| crystal | space group | theory | bulk elastic modulus [GPa] |
|---|---|---|---|
| BNbSe | P4/nmm | ML-r²SCAN+rVV10 | 77 |
| NiCoV6 | Immm | ML-DFT (r2SCAN) | 207 |
| Ti4Pr3LiO12 | Amm2 | ML-r²SCAN+rVV10 | 175 |
| Co2SnO5 | C2/c | ML-r²SCAN+rVV10 | 222 |
| Ru3Ni4Ta4ThS8 | Pnma | ML-r²SCAN+rVV10 | 149 |
| polydymite (Ni3S4) | - | ML-DFT (r2SCAN) | 107 |
| Sr5Al2As6 | Pbam | ML-r²SCAN+rVV10 | 50.2 |
| ThNiF6 | R-3 | ML-DFT (r2SCAN) | 28.7 |
| InPt2Ba5 | I4/mcm | ML-DFT (r2SCAN) | 24.9 |
| MgScSbTe | C2 | ML-DFT (r2SCAN) | 48.5 |
| Ta3ReNiN3 | P-6m2 | ML-DFT (PBEsol) | 331 |
| Na2O2 | C2/m | ML-DFT (r2SCAN) | 48.9 |
| TlAlHoF9 | P2_12_12_1 | ML-DFT (r2SCAN) | 64 |
| Ba3Y2Se4S4 | P31 | ML-r²SCAN+rVV10 | 47.7 |
| MnHfBaB4O10 | P-1 | ML-r²SCAN+U | 87 |
| SrBeC2N4 | Ccce | ML-DFT (r2SCAN) | 80 |
| ZrO | P-6m2 | ML-DFT (r2SCAN) | 215 |
| FeRhO2(SO4) | P-1 | ML-r²SCAN+U | 111 |
| Bi2NaSbO6 | R3 | ML-DFT (r2SCAN) | 68 |
| GaNiBO4 | Pnma | ML-r²SCAN+U | 203 |
| Pt4Bi2GaAl12Zr4 | P1 | ML-DFT (r2SCAN) | 115 |
| TiWZr4C2N2 | Pmma | ML-DFT (r2SCAN) | 234 |
| AlGa3NiY | Cmcm | ML-DFT (r2SCAN) | 98 |
| La2O2Se | Cmc2_1 | ML-r²SCAN+rVV10 | 81 |